compound & space group & system & theory & defect formation energy E$_{form}$ of a closely spaced antisite pair [eV] \\
\hline
BaSnO$_{3}$ & Pnma & Sn and Ba on each other's sites, charge: 0 & ML-r²SCAN & 4.92 \\
ScCr$_{6}$Ga$_{6}$ & Amm2 & Cr and Ga on each other's sites, charge: 0 & ML-r²SCAN & 1.08 \\
W$_{15}$CoB$_{16}$ & C2 & Co and W on each other's sites, charge: 0 & ML-r²SCAN & 1.01 \\
SrPdGe & P6$_{3}$/mmc & Pd and Sr on each other's sites, charge: 0 & ML-r²SCAN & 3.87 \\
Ti$_{10}$Si$_{6}$C & R-3m & Si and Ti on each other's sites, charge: 0 & ML-r²SCAN & 3.54 \\
La$_{3}$MoO$_{7}$ & P2$_{1}$2$_{1}$2$_{1}$ & La and Mo on each other's sites, charge: 0 & ML-r2SCAN+U & 2.59 \\
RhN & P-6m2 & N and Rh on each other's sites, charge: 0 & ML-r²SCAN & 5.91 \\
Ti$_{8}$OP$_{7}$ & Fm-3m & P and O on each other's sites, charge: 0 & ML-r²SCAN & 2.20 \\
BaSbO(BO$_{3}$) & Cm & B and Sb on each other's sites, charge: 0 & ML-r²SCAN & 2.62 \\
C$_{5}$H$_{9}$NO$_{2}$ & P2$_{1}$2$_{1}$2$_{1}$ & N and C on each other's sites, charge: 0 & ML-r²SCAN & 0.52 \\
In3AlSn4 & P-43m & Al and In on each other's sites, charge: 0 & ML-r²SCAN & -0.12 \\
MoRu$_{7}$ & P-6m2 & Ru and Mo on each other's sites, charge: 0 & ML-r²SCAN & -0.11 \\
CaYAl3O7 & P21 & Al and O on each other's sites, charge: 0 & ML-r²SCAN & 9.51 \\
SrAl$_{2}$Cu$_{2}$Te$_{6}$ & I4/mmm & Sr and Al on each other's sites, charge: 0 & ML-r²SCAN & 2.23 \\
Ge$_{3}$TiO$_{8}$ & I-42m & Ti and Ge on each other's sites, charge: 0 & ML-r²SCAN & -0.02 \\
Sm$_{2}$ErYSb$_{4}$ & P2/m & Er and Y on each other's sites, charge: 0 & ML-r²SCAN & 0.01 \\
CaNi$_{2}$P$_{2}$ & I4/mmm & P and Ni on each other's sites, charge: 0 & ML-r²SCAN & 2.72 \\
Ca$_{4}$Pb$_{2}$O & I4/mmm & Pb and Ca on each other's sites, charge: 0 & ML-r2SCAN+rVV10 & 4.72 \\
In$_{3}$Ga$_{2}$Sn$_{3}$ & Immm & Ga and Sn on each other's sites, charge: 0 & ML-r²SCAN & -0.04 \\
Co$_{2}$NiGe$_{3}$ & Cmcm & Co and Ge on each other's sites, charge: 0 & ML-r²SCAN & 1.86 \\
SrPd$_{4}$Sn$_{2}$ & I4/mcm & Pd and Sn on each other's sites, charge: 0 & ML-r²SCAN & 1.58 \\
Co$_{3}$V & Pm-3n & V and Co on each other's sites, charge: 0 & ML-r²SCAN & 0.62 \\
NaSb(PO4)2 & R-3 & Na and Sb on each other's sites, charge: 0 & ML-r²SCAN & 5.24 \\
La$_{2}$CrIrO$_{4}$ & P3m1 & Cr and La on each other's sites, charge: 0 & ML-r²SCAN & 4.30 \\